amorphous As29Ge14Te57 was studied in ML-DFT (r2SCAN) (remark: a learned potential made the glass), where its static dielectric constant equals 22.4.

Within an ML model of the study of adsorption in HSE06+D4 (starting from r²SCAN+rVV10's structures), a (10-1) slab of Sr-Ca-La-Zn compound Sr<sub>2</sub>Ca<sub>4</sub>La<sub>3</sub>Zn<sub>6</sub> (space group No. 3) is found to have an adsorption energy of C by HSE06+D4 of 2.08 eV.

Hf2Cu on ZnS(001) was studied in ML-DFT (r2SCAN), where its interface energy equals -0.35 J/m².

the (01-12) W<sub>3</sub>Re<sub>2</sub>VTa<sub>2</sub>Zr surface (space group No. 156) was studied in ML-r²SCAN+rVV10, where its work function equals 4.41 eV.

Within ML-HSE06+SOC, In0.6875Ga0.3125As0.625Sb0.375/InAs0.6875P0.3125 on AlSb(001) (remark: this method failed a lab check) is found to have a hole barrier from the first layer into the second of 0.33 eV.

SrBGaO<sub>4</sub> (space group No. 156) was studied in ML-hybrid DFT (HSE06), where its electronic permittivity equals 2.86.

Within ML-r²SCAN+U, Mg<sub>2</sub>P<sub>2</sub>O<sub>7</sub> (space group No. 160) (remark: without LO-TO splitting) is found to have a top optical phonon of 1216 cm⁻¹.

the antimonene monolayer/Bi(0001) interface was studied in ML-r²SCAN+rVV10 with HSE06 band edges (remark: this method failed a lab check), where its electron barrier equals 0.56 eV.

Within ML-DFT (r2SCAN), AgNO3 (space group R3c) (at 300 K) is found to have an isotopically pure lattice thermal conductivity of 0.95 W/(m K).

Within ML-r²SCAN+rVV10, rhombohedral RbTmS<sub>2</sub>(10-14) covered by cubic NaF(100) (remark: this method failed a lab check) is found to have a work of separation of 0.43 J/m².

Within ML-hybrid DFT (HSE06), Sn<sub>4</sub>Ag<sub>6</sub>Si<sub>6</sub>P<sub>12</sub>S (space group No. 217) is found to have a predicted band gap of 1.04 eV.

Within ML-hybrid DFT (HSE06), thulium hydride (TmH<sub>3</sub>) (space group No. 198) (remark: 4f levels left out) is found to have a predicted band gap of 0.82 eV.